# Machine-learning estimates for known or invented materials (not simulated directly)

ML-r2SCAN predicts that BAs(110) covered by TaIr has an interface energy of 1.50 J/m².
an ML model of the study of adsorption in HSE06+D4 (starting from r2SCAN+rVV10's structures) predicts that the (100) facet of Mg5O4S [I-4m2] has an adsorption energy of H by HSE06+D4 of 1.05 eV.
ML-r2SCAN predicts that the (010) facet of Sc9SiSn3Ta3 [Pmmm] has a surface energy of 1.34 J/m2.
ML-r2SCAN predicts that amorphous Ta2O5-Ga2O3-HfO2 (molar ratio 57.3:24.5:18.2) (remark: a learned potential made the glass) has a static dielectric constant of 15.5.
ML-r2SCAN+rVV10 gives amorphous Hf57Ag43 oxide (remark: a learned potential made the glass) a Young's modulus of 104 GPa.
ML-RPBE predicts that the (110) facet of C3InNb4Os3SeTc2 [P2/m] has an adsorption energy of CO by RPBE of -1.72 eV.
ML-r2SCAN predicts that the (010) facet of ordered LaBi2I2.5Cl0.5O3 [P1] has an ionization energy of 6.54 eV.
ML-r2SCAN with HSE06's shift gives amorphous ZrO2-SiO2-Y2O3 (molar ratio 61.1:35.2:3.6) (remark: a learned potential made the glass; this method failed a lab check) an estimated Tauc gap of 5.41 eV.
ML-HSE06 gives the point defect Au(Zr) in N2SZr2 [Immm] (remark: further charges may be stable) a transition level above valence band (0/-1) of 0.80 eV.
ML-r2SCAN predicts that Al7Ba3Mg2 [R-3m] has an estimated band gap of 0.00 eV.
ML-r2SCAN+rVV10 gives Pt(001) on Pt2Si(100) (ThH2 structure) (remark: this method failed a lab check) a work of separation of 3.82 J/m².
ML-RPBE gives the (0001) surface of RuRh3Se8 [P-3m1] an adsorption energy of Cl by RPBE of 0.44 eV.
ML-r2SCAN+rVV10 gives F-43m ZnS(100) on C2/m As2Te3(001) (remark: this method failed a lab check) a work of separation of 0.44 J/m².
ML-r2SCAN predicts that SbScY2 [P2_1/m] has a plasma frequency of 1.79 eV.
ML-r2SCAN+rVV10 with HSE06 band edges gives Fm-3m LaH2(110) on Pnma Sn2S3(001) (remark: this method failed a lab check) an electron barrier of 0.31 eV.
ML-r2SCAN+rVV10 gives the (110) facet of Cl5NaTl4 [C2/m] an ionization energy of 5.87 eV.
ML-r2SCAN gives amorphous In2O3-ZnO-SnO2 (26.9 mol% ZnO and 23.9 mol% SnO2, balance In2O3) (remark: a learned potential made the glass) a static dielectric constant of 15.7.
ML-r2SCAN+rVV10 predicts that Ge7As4S10 [P3m1] has an estimated band gap of 0.33 eV.
ML-r2SCAN predicts that a neutral Na vacancy in Na2GaAlS4 [I-4] (Na-rich) has a formation energy of 3.59 eV.
ML-HSE06+SOC predicts that the InAs/InAlSb (In content 18.75%) interface on a (001) In0.25Al0.75Sb substrate (remark: this method failed a lab check) has an electron barrier from the first layer into the second of 1.54 eV.
ML-r2SCAN+rVV10 with HSE06 band edges predicts that the GeSe monolayer/As(0001) interface (remark: this method failed a lab check) has an electron barrier of 1.16 eV.
ML-r2SCAN gives GeSTe2Y4 [P2/m] an estimated band gap of 0.00 eV.
ML-r2SCAN on a learned potential's paths predicts that interstitial Co diffusion in CoNi [P2_13] (path: the easiest) has a migration barrier of 0.38 eV.
ML-r2SCAN on a learned potential's paths gives interstitial C diffusion in hafnium indium carbide [P6_3/mmc] (path: the easiest) a migration barrier of 1.50 eV.
ML-r2SCAN+rVV10 predicts that amorphous SnO2-ZnO-SiO2-Ga2O3 (molar ratio 52.6:22.1:20:5.3) (remark: a learned potential made the glass) has a formation energy of -1.97 eV/atom.
ML-r2SCAN gives a-SiO2/(Be,Sn)Ox/a-HfO2 (Be:Sn = 75:25 in the interlayer) (remark: a learned potential made the glass; this method failed a lab check; the HfO2 is largely crystalline) a threshold shift of 0.064 V.
ML-r2SCAN gives the (01-15) facet of MoTi3 [R-3m] a work function of 3.89 eV.
ML-r2SCAN predicts that Ca2Ge5N8 [Cc] has a mean linear thermal expansion at 300 K of 4.2 ppm/K.
ML-r2SCAN on a learned potential's paths predicts that Cu vacancy migration in copper zinc germanium sulfide [I-4] (ion charge: 1, path: the easiest) has a migration barrier of 1.03 eV.
ML-HSE06 predicts that AsF3H5NOSi5 [P-1] has an estimated band gap of 3.55 eV.
ML-r2SCAN predicts that the (150) surface of MgInBi3Pd3 [C222] has a work function of 4.18 eV.
ML-r2SCAN gives crystalline Ta3Ir on amorphous HfO2 (remark: a learned potential made the glass) a unrelaxed work of separation of 3.60 J/m².